Predictions of a model fitted to DFT for possibly hypothetical materials (not simulated directly).

At the ML-r²SCAN level, a-Al8Ni21Zr71 (remark: a learned potential made the glass; the modulus is about 15% above a fully relaxed glass's) shows a modulus of elasticity of 76 GPa.

According to ML-r²SCAN, non-crystalline Hf0.69Ti0.31O2 (remark: a learned potential made the glass) has a static relative permittivity εr of 22.

At the ML-r²SCAN+rVV10 level, In3LiS5Tl (space group P21, No. 4) (remark: without LO-TO splitting) shows a highest phonon wavenumber at q = 0 (without LO–TO splitting) of 378 cm⁻¹.

At the ML-r²SCAN level, the (061) surface of Cr3Re2Ni2 (space group Cmmm) shows a γ_surf of 2.7 J m-2.

At the ML-r²SCAN+rVV10 level, Au2CaGeSe4 (space group C2/c, No. 15) (remark: without LO-TO splitting) shows a highest phonon wavenumber at q = 0 (without LO–TO splitting) of 286 cm⁻¹.

At the ML-r²SCAN+U+rVV10 level, ClH4AlPO4·H2O (space group Pmn21, No. 31) (remark: without LO-TO splitting) shows a highest phonon wavenumber at q = 0 (without LO–TO splitting) of 3706 cm⁻¹.

According to ML-r²SCAN with HSE06 band edges, SiGe(001) with a PtTe2 overlayer (remark: this method failed a lab check) has an n-type barrier height of 0.7 eV.

At the ML-HSE level, Sc2MoO6 (space group I41/acd) shows an ε∞ of 4.2.

According to ML-r²SCAN+rVV10, C3H12NNaO8P2 (space group P-1) has an effective hole mass of 16 mₑ.

At the ML-r²SCAN level, a Hf7MgN6O6(110) slab (space group Pa-3, No. 205) (from the bulk band edges) shows an E_vac − E_VBM of 5.0 eV.

According to an ML model of a learned potential, non-crystalline Ge45Sb11Se44 has a density of 4.8 g/cm³.

According to ML-r²SCAN, the neutral V_N defect in Ga2MgN4Si (space group I-42m, No. 121) (N-rich) has an E_f of 4.9 eV.

At the ML-r²SCAN level, Ag3Au4Ca4Pb12Pd (space group Cmcm, No. 63) shows an electrical resistivity at 300 K of 65 μΩ cm.

According to ML-r²SCAN, O11SnSrV2W (space group Pc, No. 7) has a modulus of rigidity (G) of 37 GPa.

According to ML-r²SCAN, largely disordered MgV/a-ZrO2 (remark: a learned potential made the glass) has a work of separation W_sep without relaxation of 3.0 J m-2.

At the ML-r²SCAN level, Ca3(BO3)2 (space group P-1) shows an effective hole mass of 3 mₑ.

According to ML-HSE, AlLa2Si2 (space group Pbam, No. 55) has an estimated bandgap of 0.0 eV.

At the ML-r²SCAN level, the (110) surface of La2MgGe2 (space group P4/mbm) shows a workfunction of 3.1 eV.

According to ML-r²SCAN+rVV10, monolayer PbI2 on Ta(111) has an ideal work of separation (unrelaxed) of 1.0 J m-2.

At the ML-r²SCAN level, O3Sc4Se3 (space group Pmmm, No. 47) shows a direction-averaged coefficient of linear thermal expansion (CLTE) at 300 K of 11 ppm/K.

At the ML-r²SCAN level, largely disordered Cr3Zr/a-Al2O3 (remark: a learned potential made the glass) shows a work of separation W_sep without relaxation of 3.8 J m-2.

At the ML-r²SCAN+rVV10 with HSE06 band edges level, an I-4 Ni3P(110)/Fd-3m C(100) stack (remark: this method failed a lab check) shows an n-type barrier height of 4.5 eV.

According to ML-r²SCAN, C9H11IO3 (space group P3, No. 143) has a direction-averaged coefficient of linear thermal expansion (CLTE) at 300 K of 25 ppm/K.

At the ML-r²SCAN+rVV10 level, monolayer ZrSe3 contacted by Cr(110) shows an ideal work of separation (unrelaxed) of 3.8 J m-2.

At the ML-r²SCAN with HSE06's shift level, non-crystalline Zr0.76Mg0.24OxNy (N/(N+O) = 0.55) (remark: a learned potential made the glass; this method failed a lab check) shows an estimated band gap energy by the Tauc method of 3.0 eV.

According to ML-r²SCAN with hybrid band edges, amorphous Al0.7Sc0.3O1.5 on GaN (remark: a learned potential made the glass; this method failed a lab check) has an electron tunneling barrier of 2.4 eV.

At the ML-r²SCAN+rVV10 level, BeCN2 (space group R-3m, No. 166) shows an estimated bandgap of 3.0 eV.

According to ML-r²SCAN, a GaMnSi(10-12) slab (space group P-6m2, No. 187) has a γ_surf of 1.2 J m-2.

According to ML-r²SCAN, KLiBeH4 (space group P63) has an effective hole mass of 2.7 mₑ.

At the ML-r²SCAN+rVV10 with HSE06 band edges level, the Pd_i defect in HgPdS3 (space group C2/m, No. 12) (Δμ at the growth limit of lowest defect ΔHf) (remark: further charges may be stable) shows a formation energy ΔEf with the Fermi level at the center of the bandgap of 1.0 eV.

At the ML-r²SCAN level, CeSi6In6 (space group Immm) shows an estimated bandgap of 0.0 eV.

According to ML-r²SCAN+rVV10, a two-layer Li2WSe4 slab (remark: this method failed a lab check) has an interfacial work of separation of 0.20 J m-2.